{"formula": "Ba4O10Pt3", "sg": "Cmce, #64", "case": "V_Ba migration, ion charge: 2, path: the easiest", "xc": "ML-HSE06 on a learned potential's paths", "migration barrier E_m [eV]": 1.43}
{"formula": "Ca4C3S", "sg": "P1", "case": "S migration by the vacancy mechanism, charge: -2, path: the easiest", "xc": "ML-r²SCAN+rVV10 on a learned potential's paths", "migration barrier E_m [eV]": 1.93}
{"formula": "BaCa3Ga6Lu", "sg": "Cmmm, #65", "case": "V_Ca migration, path: the easiest", "xc": "ML-r²SCAN on a learned potential's paths", "migration barrier E_m [eV]": 0.80}
{"formula": "dibarium silicide", "sg": "I213, #199", "case": "Si_i diffusion, path: the easiest", "xc": "ML-HSE06 on a learned potential's paths", "migration barrier E_m [eV]": 0.70}
{"formula": "CaSi8Sr3", "sg": "R32, #155", "case": "Sr_i diffusion, path: the easiest", "xc": "ML-r²SCAN on a learned potential's paths", "migration barrier E_m [eV]": 0.54}
{"formula": "Fe3O12VZn2", "sg": "I222, #23", "case": "Zn_i diffusion, ion charge: 2, path: the easiest", "xc": "ML-HSE06 on a learned potential's paths", "migration barrier E_m [eV]": 0.56}
{"formula": "Al9B5Ga6P20", "sg": "C2, #5", "case": "Al_i diffusion, ion charge: 3, path: the easiest", "xc": "ML-HSE06 on a learned potential's paths", "migration barrier E_m [eV]": 1.24}
{"formula": "B26N28Si21Zr3", "sg": "I4/mcm, #140", "case": "V_N migration, path: the easiest", "xc": "ML-r²SCAN on a learned potential's paths", "migration barrier E_m [eV]": 2.79}
{"formula": "O6SmY3", "sg": "Ia-3, #206", "case": "V_O migration, ion charge: -2, path: the easiest", "xc": "ML-HSE06 on a learned potential's paths", "migration barrier E_m [eV]": 0.91}
{"formula": "Mo2NiPa2", "sg": "Immm, #71", "case": "V_Pa migration, path: the easiest", "xc": "ML-r²SCAN on a learned potential's paths", "migration barrier E_m [eV]": 1.10}
{"formula": "Bi6IrRh", "sg": "C2/m, #12", "case": "V_Ir migration, path: the easiest", "xc": "ML-r²SCAN+rVV10 on a learned potential's paths", "migration barrier E_m [eV]": 2.83}
{"formula": "Ag3CuGe2Mg2S8", "sg": "F222, #22", "case": "V_Cu migration, ion charge: 1, path: the easiest", "xc": "ML-HSE06 on a learned potential's paths", "migration barrier E_m [eV]": 0.98}
{"formula": "MgOs2O5", "sg": "Cmcm", "case": "Mg migration by the vacancy mechanism, charge: 2, path: the easiest", "xc": "ML-r²SCAN on a learned potential's paths", "migration barrier E_m [eV]": 1.20}
{"formula": "calcium pyrovanadate", "sg": "P-1, #2", "case": "v_Ca migration, ion charge: 2, path: the easiest", "xc": "ML-HSE06 on a learned potential's paths", "migration barrier E_m [eV]": 1.25}
{"formula": "BLaRu2Zn2", "sg": "P4/mmm, #123", "case": "Ru_i diffusion, path: the easiest", "xc": "ML-r²SCAN on a learned potential's paths", "migration barrier E_m [eV]": 1.00}
{"formula": "N8O6P6Sr3", "sg": "P-3, #147", "case": "V_Sr migration, ion charge: 2, path: the easiest", "xc": "ML-HSE06 on a learned potential's paths", "migration barrier E_m [eV]": 2.30}
{"formula": "Na2Te3Zr", "sg": "C2/m, #12", "case": "Te_i diffusion, path: the easiest", "xc": "ML-r²SCAN+rVV10 on a learned potential's paths", "migration barrier E_m [eV]": 0.28}
{"formula": "Gd2Hf2O7", "sg": "Fd-3m", "case": "O migration by the vacancy mechanism, charge: -2, path: the easiest", "xc": "ML-r²SCAN on a learned potential's paths", "migration barrier E_m [eV]": 0.63}
{"formula": "silver indium oxide", "sg": "R-3m, #166", "case": "V_Ag migration, ion charge: 1, path: the easiest", "xc": "ML-r²SCAN on a learned potential's paths", "migration barrier E_m [eV]": 0.51}
{"formula": "Pb3S4Sn", "sg": "Pm-3m, #221", "case": "V_S migration, ion charge: -2, path: the easiest", "xc": "ML-r²SCAN+rVV10 on a learned potential's paths", "migration barrier E_m [eV]": 1.14}
{"formula": "CsKO3Sn2", "sg": "R-3m, #166", "case": "V_O migration, ion charge: -2, path: the easiest", "xc": "ML-HSE06 on a learned potential's paths", "migration barrier E_m [eV]": 0.90}
{"formula": "Ca6O12Pd3Pt", "sg": "P-1, #2", "case": "V_Ca migration, ion charge: 2, path: the easiest", "xc": "ML-r²SCAN on a learned potential's paths", "migration barrier E_m [eV]": 1.02}
{"formula": "Al2Te3", "sg": "P61", "case": "Te migration by the interstitial mechanism, path: the easiest", "xc": "ML-HSE06 on a learned potential's paths", "migration barrier E_m [eV]": 0.29}
{"formula": "Al10CaLa2O19", "sg": "C2, #5", "case": "V_Ca migration, ion charge: 2, path: the easiest", "xc": "ML-r²SCAN on a learned potential's paths", "migration barrier E_m [eV]": 2.93}